Estimates, from a fitted model

# ML-estimated Young's modulus [GPa]; ML-estimated bulk modulus B [GPa]
Mg3Te2 = 45, 39.0
CdFe2GeSi2Sr2 = 100, 68
Er4Fe0.6566Ir0.0134Ga12 = 130, 88
Ho0.85Zr0.15 = 65, 44.4
Pt0.4Rh0.6 = 310, 273
Co2PBrS4 = 44, 30.1
NbOSZn = 140, 113
HfTaTiVOsC5 [Fm-3m] = 420, 294